Estimates from a network trained on simulations for real and hypothetical materials:

melt-quenched amorphous 87ZrO₂–13La₂O₃ (mol%) | ML-r²SCAN (remark: a learned potential made the glass) | static relative permittivity: 24.4
Sr₆Y₂Cr₄GeIr₂ (C2/m) | ML-r²SCAN | E_form: -0.19 eV/atom
CsTePdF₅ (Imma) | ML-r²SCAN+U and HSE06 | total (electronic + ionic) dielectric constant: 6.7
K₂Ca₆Si₄O₁₅ (P2/c), substitutional La on the Ca site, in the growth that favours it most | ML-r²SCAN with HSE06 band edges (remark: further charges may be stable) | defect formation energy E^f for a mid-gap Fermi level: -0.46 eV
AgFeP₂O₇(1̄ 1 1) surface (P1̄), from the bulk band edges | ML-r²SCAN+U | valence band maximum below the vacuum level: 7.28 eV
Bi₆ZnO₇(PO₄)₂ (C2), substitutional Cd on the Zn site, in the growth that favours it most | ML-r²SCAN with HSE06 band edges (remark: further charges may be stable) | defect formation energy E^f for a mid-gap Fermi level: 0.26 eV
WO₂(ClO₃)₂(1 1 1̄) surface (P2₁/c), from the bulk band edges | ML-HSE06 | valence band maximum below the vacuum level: 9.59 eV
a-Zr₄₀Ni₂₈P₃₂ | ML-r²SCAN (remark: a learned potential made the glass; the modulus is about 15% above a fully relaxed glass's) | Young's modulus of elasticity: 144 GPa
MgZrO₃ (Pnma) | ML-r²SCAN (remark: without LO-TO splitting) | highest Γ-point phonon frequency: 748 cm-1
SrHgS₂ (Pnnm) | ML-r²SCAN+rVV10 | bulk modulus B_0: 35.6 GPa
Td-MoTe₂/monolayer PdS₂ | ML-r²SCAN+rVV10 with HSE06 band edges (remark: this method failed a lab check) | n-type Schottky barrier: 0.85 eV
LaVZrO6 (C2/c) | ML-r²SCAN+U and HSE06 | total (electronic + ionic) dielectric constant: 31.8
Gd2Si3O9 (P63/mcm) | ML-GW (G₀W₀@r²SCAN) | predicted energy gap: 7.65 eV
Sr₂(Se₂O₅)(SeO₃) (P1̄), native O interstitial, in the growth that favours it most | ML-r²SCAN with HSE06 band edges (remark: further charges may be stable) | defect formation energy E^f for a mid-gap Fermi level: 1.08 eV
Li₃Fe₃OF₇(1 0 1) surface (Cc), from the bulk band edges | ML-r²SCAN | valence band maximum below the vacuum level: 3.97 eV
HfRh3 on 4H-SiC(000-1) | ML-r²SCAN with HSE06 band edges (remark: this method failed a lab check) | n-type Schottky barrier: 1.29 eV
Li₂HgP₄O₁₂ (P2₁/c) | ML-r²SCAN | clamped-ion permittivity ε_∞ computed with the r2SCAN functional: 2.65
Nb₂V₆NiC₃Se₃ (R3) | ML-r²SCAN (remark: without LO-TO splitting) | highest Γ-point phonon frequency: 649 cm-1
YNiCo (P4/nmm) | ML-r²SCAN | Drude plasma energy ħΩ_p: 2.89 eV
amorphous As82Zr9Al6B3 oxide | ML-r²SCAN+rVV10 (remark: a learned potential made the glass) | Young's modulus of elasticity: 48.9 GPa
Li₃MnV₂₄FeO₃₃ (C2) | ML-r²SCAN+U | bulk modulus B_0: 179 GPa
Zr₆GaC₄ (Cmcm) | ML-r²SCAN | predicted energy gap: 0.00 eV
NH4LiGaF4 (Pna21) | ML-r²SCAN | ε_inf: 2.16
melt-quenched amorphous Si₅₂Mo₃₃H₁₅ (2.457 g/cc) | ML-r²SCAN+rVV10 (remark: a learned potential made the glass) | formation energy per atom (E_form): 0.07 eV/atom
In0.5Al0.1875Ga0.3125As/Cd0.5Mg0.5S on GaAs(110) | ML-HSE06 + spin-orbit coupling (remark: this method failed a lab check) | electron barrier from the first layer into the second layer: 0.07 eV
Zn₂Mo₃O₈(101̄1) surface (R3̄m) | an ML model of the study of adsorption in HSE06+D4 (starting from r²SCAN's structures) | ΔE_ads(CO) at the HSE06-D4 level: -0.95 eV
Cu₂CrS₄ (I4̄2m) | ML-HSE06 | ε_inf: 7.60
K4FeTe3 (Cmc21), (100) surface | ML-r²SCAN | valence band maximum below the vacuum level: 3.05 eV
Cs2Au3 (Immm) | ML-r²SCAN | predicted energy gap: 0.00 eV
TlGeClF2 (R3) | ML-r²SCAN+rVV10 | conduction-band effective mass: 0.96 mₑ
Cr (110)/monolayer MoSi₂N₄ | ML-r²SCAN+rVV10 | unrelaxed work of adhesion: 0.98 J m⁻²
Sr2Ga(PO4)2 (C2/m) | ML-HSE06 | predicted energy gap: 4.38 eV